Estimates, from a fitted model

ML-estimated formation enthalpy [eV per atom]
PN, -0.02
Li3MnF5, -3.13
EuCoO3, -2.42
InCl3, -1.40
Ti3N4, -1.55
Eu2Co4Ge2O11, -2.15
HfPb2.37Zn0.63 (Pm-3m, #221), -0.17
Mg0.37Fe0.63O (Fm-3m), -2.07
CoN3 (P4_2/mnm, #136), 0.53
Pt2As, -0.27
LiClO2F2, -1.04
Gd3Si7, -0.57
La3MnS3I5, -1.89
CaSi3, -0.29
Al2P2WS10, -0.71
BaAl5 (Pnma), -0.23
Ca3As2, -1.28
TmO (Fm-3m, #225), -3.13
PtO4, -0.24
K2SnF6, -2.98
Ho2CdO4, -3.17
Tl3Se2, -0.33
Y2Zr4O11, -3.85
CuP3, -0.16
Ba3N2, -0.67
Zn(ScO2)2, -3.33
GeTe5, -0.05
Si4NiH6O8, -1.83
YbSi2, -0.55
Na7NbCrO9, -2.15
RbMn, 0.16
Lu3Bi2Br3O6, -2.54